Output of a DFT surrogate for materials that may not exist (not simulated directly):

When tetragonal RhNiYB2C(001) in I-4m2 is calculated with ML-r2SCAN, the surface formation energy is 2.0 J/m².
We ran ML-r2SCAN on monoclinic La5O10S2Br3 in C2/m and found that its hole effective mass m_h* is 4 m_e.
We ran ML-HSE06 with spin–orbit coupling on an Al0.125Ga0.875As0.9375P0.0625/Al0.625Ga0.375As0.8125P0.1875 heterostructure, pseudomorphic on Ge(110) (remark: this method failed a lab check) and found that its CBM of Al0.625Ga0.375As0.8125P0.1875 relative to Al0.125Ga0.875As0.9375P0.0625 is 0.1 eV.
When the Fm-3m VN(100)/Ibam Ba2ZnAs2(010) interface is calculated with ML-r²SCAN+rVV10 with HSE06 band edges (remark: this method failed a lab check), the E_c − E_F at the interface is 0.5 eV.
We ran ML-r2SCAN on tetragonal AlLiC in P4/nmm and found that its shear modulus μ is 103 GPa.
We ran ML-r²SCAN with HSE06 band edges on a N self-interstitial (N_i) in orthorhombic InScRbN4 in Pna2_1 (remark: further charges may be stable) and found that its charge-state transition level (+/0) referenced to the VBM is 0.8 eV.
We ran ML-r²SCAN+U on rhombohedral Pt7Zn2Ti3O22 in R3m and found that its effective mass of electrons is 1.7 m_e.
When the (100) surface of CeBeH5 in Imm2 is calculated with ML-r2SCAN, the vacuum work function is 3.5 eV.